At the ML-r2SCAN+rVV10 with HSE06 band edges level, monolayer ZrS2 on PtTe (remark: this method failed a lab check) shows an n-type SBH of 0.29 eV.

According to ML-r2SCAN+rVV10 with HSE06 band edges, Bi(01-12)/1L HfS2 (remark: this method failed a lab check) has an n-type SBH of 0.26 eV.

At the ML-r2SCAN+rVV10 with HSE06 band edges level, TaC(100)/1L PbI2 (remark: this method failed a lab check) shows an n-type SBH of -0.49 eV.

At the ML-r2SCAN+rVV10 with HSE06 band edges level, PtTe/1L BiOI (remark: this method failed a lab check) shows an n-type SBH of -0.03 eV.